CaZn3Ge2 (C2/m) / ML-DFT (r2SCAN) / cohesive energy: 2.66 eV/atom
NiSc2GeP2 (#44) / ML-DFT (r2SCAN) / cohesive energy: 4.99 eV/atom
Ti2VMo2 (C2/m) / ML-DFT (r2SCAN) / cohesive energy: 5.12 eV/atom
Na3AsS4 (#217) / ML-r2SCAN+rVV10 / cohesive energy: 3.27 eV/atom
Ta2Al4N7 (#115) / ML-DFT (r2SCAN) / cohesive energy: 6.28 eV/atom
TiSO4 (#33) / ML-r2SCAN+rVV10 / cohesive energy: 5.45 eV/atom
RbNpCl6 (C2/m) / ML-r2SCAN+rVV10 / cohesive energy: 3.71 eV/atom
Ga2AgIrBa (#2) / ML-DFT (r2SCAN) / cohesive energy: 4.00 eV/atom
AuPt8 (#83) / ML-DFT (r2SCAN) / cohesive energy: 5.39 eV/atom
Y2SrAs2O7 (#155) / ML-DFT (r2SCAN) / cohesive energy: 5.63 eV/atom
BiAlSr2S (#11) / ML-r2SCAN+rVV10 / cohesive energy: 3.86 eV/atom
InSrSi (#194) / ML-DFT (r2SCAN) / cohesive energy: 3.39 eV/atom
Zr2ZnAu2In (#157) / ML-DFT (r2SCAN) / cohesive energy: 4.16 eV/atom
Pt3Zn3Zr2Mg4 (#174) / ML-DFT (r2SCAN) / cohesive energy: 3.94 eV/atom
YSrEu2Se4 (#10) / ML-r2SCAN+rVV10 / cohesive energy: 5.04 eV/atom
In5Sb3Te3 (#8) / ML-r2SCAN+rVV10 / cohesive energy: 2.91 eV/atom